Machine-learning estimates, not calculations

At the estimated HSE06 hybrid DFT level, the F_As–Al_In complex in CuAu-I ordered GaInAs2 (space group P-4m2, no. 115) (chemically ordered alloy) shows an association energy (energy released on pairing) for Fermi level at the conduction band minimum of 0.33 eV.
According to ML-estimated HSE06 hybrid DFT, the S_O–Be_Al complex in α-Al2O3 (space group R-3c, no. 167) has an association energy (energy released on pairing) for Be_Al′ + S_O• → (Be_Al-S_O)× of 1.44 eV.
According to ML-HSE06 hybrid DFT, the In_Sn–Cl_O complex in rutile SnO2 (remark: shallow levels aren't counted) has a (+/0) donor level below the conduction band of 2.28 eV.
According to ML-predicted HSE06 hybrid DFT, the O_N–Mn_Al complex in wurtzite AlN (space group P6_3mc, no. 186) (remark: shallow levels aren't counted) has a (-/2-) double acceptor level above the valence band of 5.53 eV.
According to estimated r2SCAN meta-GGA, Cd migration by the vacancy mechanism in Ru (space group P63/mmc) (hcp, on Ru's site, paired with a vacancy of Ru) has a migration barrier of 2.47 eV.
According to ML-HSE06 hybrid DFT, Li on Zr's site next to a vacancy of Zr in HfZrO4 (space group Pc) (an ordered alloy) has an association energy (energy released on pairing) for Li_Zr′ + v_Zr× → (Li_Zr-v_Zr)′ of 1.5 eV.
At the estimated r2SCAN meta-GGA level, W migration by the interstitial mechanism in Ge (space group Fd-3m) (diamond-cubic, charge +3) shows a migration barrier of 1.39 eV.
According to ML-predicted r2SCAN meta-GGA, interstitial vanadium diffusion in ZnS (space group F-43m, no. 216) (zinc-blende, q = 0) has a migration barrier of 1.1 eV.
At the ML-predicted HSE06 hybrid DFT level, the Cr_i–Sn_Si complex in alpha-quartz SiO2 (remark: shallow levels aren't counted) shows a (-/2-) double acceptor level above the valence band of 7.48 eV.
At the ML-predicted HSE06 hybrid DFT level, the C_i–W_Zr complex in m-ZrO2 shows an association energy (energy released on pairing) for Fermi level in the middle of the gap of 0.16 eV.
According to ML-predicted HSE06 hybrid DFT, the Y_Ga–Mg_Ga complex in hexagonal GaN has an association energy (energy released on pairing) for Mg_Ga′ + Y_Ga× → (Mg_Ga-Y_Ga)′ of 0.01 eV.
At the surrogate HSE06 hybrid DFT level, the Ga_i–Co_i complex in beta-Ga2O3 (space group C2/m, no. 12) shows an association energy (energy released on pairing) for neutral defects of 0.18 eV.
According to estimated HSE06 hybrid DFT, the Na_i–C_i complex in MgO (space group Fm-3m, no. 225) (remark: shallow levels aren't counted) has a (5+/3+) transition level above the valence band of 1.14 eV.
At the ML-predicted HSE06 hybrid DFT level, the Zn_Ge–Mn_Ge complex in rutile GeO2 (space group P4_2/mnm, no. 136) shows an association energy (energy released on pairing) for Fermi level at the conduction band minimum of -0.71 eV.
According to ML-predicted HSE06 hybrid DFT, the Si_Hf–Sc_Hf complex in monoclinic HfO2 (space group P2_1/c, no. 14) (remark: shallow levels aren't counted) has a (+/0) donor level above the valence band of 0.5 eV.
At the estimated r2SCAN meta-GGA level, interstitial cadmium (Cd_i) diffusion in GaAs (space group F-43m, no. 216) (zinc-blende, q = +2) shows a migration barrier of 0.41 eV.
According to surrogate HSE06 hybrid DFT, Be on In's site next to Ga on In's site in bixbyite In2O3 (space group Ia-3) has an association energy (energy released on pairing) for Be_In′ + Ga_In× → (Be_In-Ga_In)′ of -0.01 eV.
At the ML-HSE06 hybrid DFT level, the N_i–Si_As complex in zinc-blende BAs (remark: shallow levels aren't counted) shows a (-/2-) double acceptor level above the valence band of 1.49 eV.
At the estimated HSE06 hybrid DFT level, the Be_i–Sn_In complex in zinc-blende InP (remark: shallow levels aren't counted) shows a (3+/+) transition level above the valence band of 0.81 eV.
According to ML-estimated r2SCAN meta-GGA, interstitial sulfur (S_i) diffusion in CdTe (space group F-43m, no. 216) (zinc-blende, q = +1) has a migration barrier of 0.56 eV.
According to ML-estimated HSE06 hybrid DFT, interstitial phosphorus (P_i) diffusion in SiC (space group F-43m, no. 216) (3C, q = +3) has a migration barrier of 2.4 eV.
At the ML-predicted HSE06 hybrid DFT level, the Li_Al–Al_As complex in zinc-blende AlAs shows an association energy (energy released on pairing) for Al_As•• + Li_Al× → (Al_As-Li_Al)•• of 2.49 eV.
According to ML-estimated r2SCAN meta-GGA, interstitial vanadium diffusion in ZrSiO4 (space group I4_1/amd, no. 141) (zircon-type, q = +3) has a migration barrier of 0.59 eV.
According to ML-predicted HSE06 hybrid DFT, the Ti_Ga–Te_P complex in cubic GaP has an association energy (energy released on pairing) for neutral defects of 1.16 eV.